Output of a DFT surrogate (not simulated directly):

Calculations on Li7Nb5AlSi35 (Cmmm) with ML-r2SCAN yield an imaginary dielectric function ε<sub>2</sub> (interband only) at 2 eV of 15.4.

With ML-r2SCAN shifted to the HSE06 gap, we obtain for Li<sub>5</sub>ScSi<sub>2</sub>O<sub>8</sub> (C2) an Abbe number V<sub>d</sub> of 59.9.

Calculations on the (010) face of Mg<sub>2</sub>V<sub>3</sub>O<sub>8</sub> (P-1) with ML-r2SCAN+U yield a height of occupied surface states above the valence-band maximum (VBM) of 0.339 eV.

With ML-r2SCAN, we obtain for ZrCe<sub>4</sub>Ga<sub>5</sub> (R-3m) a DOS(E<sub>F</sub>) of 0.94 per eV per atom.

With ML-r2SCANh, of the electrons alone, at long wavelengths, we obtain for ordered Sr<sub>0.5</sub>Ca<sub>0.5</sub>La<sub>4</sub>Si<sub>3</sub>O<sub>13</sub> (P3) a n of 1.85.

Calculations on Ag<sub>2</sub>CrV<sub>2</sub>S<sub>6</sub> (C2/m) with ML-r2SCAN yield a max. phonon frequency of 412 1/cm.

Calculations on Sn3(CO4)2 (P21/c) with ML-r2SCAN yield a minimum lattice thermal conductivity κ<sub>min</sub> of 0.591 W/m·K.

With ML-r2SCAN, we obtain for strontium hydroxide bromide (Pnma) a linear pressure coefficient of E<sub>g</sub> of 123 meV/GPa.

With ML-r2SCAN+rVV10 with HSE06 band edges, we obtain for the monoclinic ZrSe<sub>3</sub>(001)/marcasite-type CoAs<sub>2</sub>(101) heterojunction, coincidence cell 2 an electron barrier from CoAs<sub>2</sub> into ZrSe<sub>3</sub> of -0.26 eV.

With ML-r2SCAN+U, we obtain for Cu<sub>2</sub>(PO<sub>4</sub>)F (P2<sub>1</sub>/c) a normalized volume derivative of the magnetic moment, (V/M)(dM/dV) of 0.05.

With ML-r2SCAN, we obtain for Sr2EuSc3In4 (P-4m2) an energy of the lowest-lying plasmon of 11.4 eV.

Calculations on Ag2HgGeO4 (Immm) with ML-r2SCAN yield a cohesive energy including spin-orbit coupling of 3.42 eV per atom.